Surrogate-model predictions

formula; method; remark; result
orthorhombic Pd3S (001) grown on rhombohedral CdCN2 (01-12); ML-estimated r²SCAN+rVV10; this method failed a lab check: work of separation; work of separation per unit area 1.2 J m-2
cubic LaCd (110) grown on TaN (10-11) (P-62m); ML-estimated r²SCAN+rVV10; -; work of separation per unit area 2.79 J m-2
orthorhombic HfSi (210) grown on fcc Cu (110); ML-estimated r²SCAN+rVV10; -; work of separation per unit area 2.94 J m-2
hexagonal Hf (10-10) grown on orthorhombic ZnSb (001); ML-estimated r²SCAN+rVV10; this method failed a lab check: work of separation; work of separation per unit area 2.36 J m-2
hexagonal Hf3Al3C5 (0001) grown on orthorhombic NiSi (111); ML-estimated r²SCAN+rVV10; -; work of separation per unit area 3.66 J m-2
cubic HfN (100) grown on cubic LaRh2 (111); ML-estimated r²SCAN+rVV10; -; work of separation per unit area 2.37 J m-2
Pm-3n Nb3Au(100) on Im-3m Ta(110); ML-estimated r²SCAN+rVV10; -; work of separation per unit area 4.67 J m-2
P42/mnm MgF2(100) on P21/c LaTaO4(001); ML-estimated r²SCAN+rVV10; -; work of separation per unit area 1.04 J m-2
tetragonal Co2B (101) grown on orthorhombic NiSi (011); ML-estimated r²SCAN+rVV10; -; work of separation per unit area 4.28 J m-2
Im-3m Nb(110) on R-3m LaCuO2(01-12); ML-estimated r²SCAN+rVV10; this method failed a lab check: work of separation; work of separation per unit area 2.23 J m-2
orthorhombic InGaN2 (110) [wurtzite (10-10)] grown on rhombohedral RbLuO2 (10-14); ML-estimated r²SCAN+rVV10; -; work of separation per unit area 0.97 J m-2
kesterite Cu2ZnSnS4 (100) grown on rhombohedral NaLuS2 (10-14); ML-estimated r²SCAN+rVV10; -; work of separation per unit area 0.41 J m-2
Zr (0001)/B-terminated MgB2 (10−14); ML-estimated r²SCAN+rVV10; this method has passed no lab check, and failed one on pairs that react; interface separation energy 3.55 J m-2
Fm-3m HoN(100) on I4/mmm Na2HgO2(110); ML-estimated r²SCAN+rVV10; -; work of separation per unit area 0.84 J m-2
orthorhombic Pd3S (111) grown on tetragonal Mn2Au (001); ML-estimated r²SCAN+rVV10; -; work of separation per unit area 3.25 J m-2
I4/mmm In(110) on P-4m2 Si3Ge(112) [diamond structure (110)]; ML-estimated r²SCAN+rVV10; this method failed a lab check: work of separation; work of separation per unit area 1.52 J m-2
P63/mmc VP(10-10) on P63/mmc Dy(10-11); ML-estimated r²SCAN+rVV10; -; work of separation per unit area 3.08 J m-2
marcasite-type CuSe2 (101) grown on rhombohedral LaCuO2 (11-20); ML-estimated r²SCAN+rVV10; this method failed a lab check: work of separation; work of separation per unit area 0.63 J m-2
Ce(111) on Ni2Si(101) (Co2Si structure); ML-estimated r²SCAN+rVV10; this method has passed no lab check, and failed one on pairs that react; interface separation energy 3.43 J m-2
bcc Nb (110) grown on TiSi2 (021) (Cmcm); ML-estimated r²SCAN+rVV10; -; work of separation per unit area 3.84 J m-2
orthorhombic ZrSi (010) grown on δ-Ni2Si (001); ML-estimated r²SCAN+rVV10; -; work of separation per unit area 3.24 J m-2
L12 HfIr3 (111) grown on tetragonal PbClF (001); ML-estimated r²SCAN+rVV10; this method failed a lab check: work of separation; work of separation per unit area 1.04 J m-2
NaTl-type LiGa (110) grown on chalcopyrite AgAlTe2 (110); ML-estimated r²SCAN+rVV10; this method failed a lab check: work of separation; work of separation per unit area 0.99 J m-2
trigonal CaMg2Bi2 (0001) grown on cubic GaAs (100); ML-estimated r²SCAN+rVV10; -; work of separation per unit area 0.97 J m-2
orthorhombic PtGe2 (110) grown on cubic TmAu (110); ML-estimated r²SCAN+rVV10; -; work of separation per unit area 2.44 J m-2
tetragonal CuAl2 (211) grown on hexagonal Cd (0001); ML-estimated r²SCAN+rVV10; -; work of separation per unit area 1.42 J m-2
orthorhombic ScSi (001) grown on cubic CdTe (110); ML-estimated r²SCAN+rVV10; this method failed a lab check: work of separation; work of separation per unit area 0.87 J m-2
hexagonal Ti3Se4 (10-10) grown on tetragonal Pt3Ge (101); ML-estimated r²SCAN+rVV10; -; work of separation per unit area 1.97 J m-2
Au (001)/CaTiO3 (001); ML-estimated r²SCAN+rVV10; this method failed a lab check: a work of adhesion's change between two substrates; interface separation energy 0.77 J m-2
Pb (001)/CaWO4 (001); ML-estimated r²SCAN+rVV10; this method failed a lab check: a work of adhesion's change between two substrates; interface separation energy 0.33 J m-2
C15 YRh2 (100) grown on cubic YP (100); ML-estimated r²SCAN+rVV10; -; work of separation per unit area 2.14 J m-2
tetragonal Zr9S2 (001) grown on cubic CoSi (100); ML-estimated r²SCAN+rVV10; -; work of separation per unit area 3.93 J m-2